## tin-selenium glass (25 at.% Sn and 75 at.% Se)
ML-r2SCAN+rVV10 results
remark: a learned potential made the glass
volumetric mass density: 4.77 g cm⁻³

## amorphous Ag51Ga20W17Ge12 oxide
ML-r2SCAN+rVV10 results
remark: a learned potential made the glass
volumetric mass density: 6.66 g cm⁻³

## Zn0.81Hf0.13Al0.06Ox glass
ML-r2SCAN+rVV10 results
remark: a learned potential made the glass
volumetric mass density: 6.12 g cm⁻³

## InScOx glass (In:Sc = 81:19)
ML-r2SCAN+rVV10 results
remark: a learned potential made the glass
volumetric mass density: 6.37 g cm⁻³

## Al0.44Te0.36Ga0.11Sb0.09 glass
ML-r2SCAN+rVV10 results
remark: a learned potential made the glass
volumetric mass density: 4.67 g cm⁻³

## Y0.54Te0.23Se0.18Sb0.05 glass
ML-r2SCAN+rVV10 results
remark: a learned potential made the glass
volumetric mass density: 5.37 g cm⁻³

## W0.43Y0.37Si0.2O2.25 glass
ML-r2SCAN+rVV10 results
remark: a learned potential made the glass
volumetric mass density: 5.26 g cm⁻³

## Al0.6P0.36Sn0.04O1.88 glass
ML-r2SCAN+rVV10 results
remark: a learned potential made the glass
volumetric mass density: 2.95 g cm⁻³

## Ta0.54Al0.39Hf0.07O2.08 glass
ML-r2SCAN+rVV10 results
remark: a learned potential made the glass
volumetric mass density: 6.48 g cm⁻³

## amorphous Fe86Si14 oxide
ML-r2SCAN+rVV10 results
remark: a learned potential made the glass
volumetric mass density: 4.63 g cm⁻³

## Pb0.53Bi0.47O1.23 glass
ML-r2SCAN+rVV10 results
remark: a learned potential made the glass
volumetric mass density: 8.24 g cm⁻³

## hafnium zirconium oxynitride glass (Hf0.54Zr0.46O0.651N0.899)
ML-r2SCAN+rVV10 results
remark: a learned potential made the glass
volumetric mass density: 8.03 g cm⁻³

## Se0.61Ge0.25Sb0.14 glass
ML-r2SCAN+rVV10 results
remark: a learned potential made the glass
volumetric mass density: 4.62 g cm⁻³

## amorphous Fe50Co27B23
ML-r²SCAN results
remark: a learned potential made the glass
volumetric mass density: 7.63 g cm⁻³

## Si0.59Ta0.27Ba0.14O2 glass
ML-r2SCAN+rVV10 results
remark: a learned potential made the glass
volumetric mass density: 4.31 g cm⁻³

## Bi–Pb–Si–O glass (29.5 at.% Bi, 10 at.% Pb, 2.1 at.% Si and 58.4 at.% O)
ML-r2SCAN+rVV10 results
remark: a learned potential made the glass
volumetric mass density: 8.10 g cm⁻³

## hafnium silicon aluminum oxynitride glass (Hf0.8Si0.11Al0.09O1.081N0.582)
ML-r2SCAN+rVV10 results
remark: a learned potential made the glass
volumetric mass density: 8.78 g cm⁻³

## amorphous Ti65La18Si13Hf4 oxide
ML-r2SCAN+rVV10 results
remark: a learned potential made the glass
volumetric mass density: 4.51 g cm⁻³

## amorphous Si12Te81As7
ML-r2SCAN+rVV10 results
remark: a learned potential made the glass
volumetric mass density: 5.21 g cm⁻³

## Zn0.56Al0.44O1.22 glass
ML-r2SCAN+rVV10 results
remark: a learned potential made the glass
volumetric mass density: 4.29 g cm⁻³

## zirconium-boron glass (40 at.% Zr and 60 at.% B)
ML-r²SCAN results
remark: a learned potential made the glass
volumetric mass density: 5.88 g cm⁻³

## hafnium strontium oxynitride glass (Hf0.85Sr0.15O0.619N0.821)
ML-r2SCAN+rVV10 results
remark: a learned potential made the glass
volumetric mass density: 9.09 g cm⁻³

## amorphous Fe74B13Zr13
ML-r²SCAN results
remark: a learned potential made the glass
volumetric mass density: 7.31 g cm⁻³

## amorphous Si55La45 oxide
ML-r2SCAN+rVV10 results
remark: a learned potential made the glass
volumetric mass density: 4.44 g cm⁻³

## amorphous Ni80B11Co9
ML-r²SCAN results
remark: a learned potential made the glass
volumetric mass density: 8.71 g cm⁻³

## yttrium potassium oxynitride glass (Y0.76K0.24O0.333N0.618)
ML-r2SCAN+rVV10 results
remark: a learned potential made the glass
volumetric mass density: 4.44 g cm⁻³

## Fe0.64C0.16P0.11Si0.09 glass
ML-r²SCAN results
remark: a learned potential made the glass
volumetric mass density: 6.70 g cm⁻³

## Si0.55La0.38Al0.07O1.78 glass
ML-r2SCAN+rVV10 results
remark: a learned potential made the glass
volumetric mass density: 4.16 g cm⁻³

## Te0.66W0.22Sb0.12 glass
ML-r2SCAN+rVV10 results
remark: a learned potential made the glass
volumetric mass density: 6.76 g cm⁻³

## Hf0.34Ti0.28Ta0.2Y0.18O2.01 glass
ML-r2SCAN+rVV10 results
remark: a learned potential made the glass
volumetric mass density: 7.02 g cm⁻³

## Ba0.57Ti0.29B0.14O1.36 glass
ML-r2SCAN+rVV10 results
remark: a learned potential made the glass
volumetric mass density: 4.72 g cm⁻³

## zirconium aluminum oxynitride glass (Zr0.8Al0.2O1.267N0.422)
ML-r2SCAN+rVV10 results
remark: a learned potential made the glass
volumetric mass density: 5.19 g cm⁻³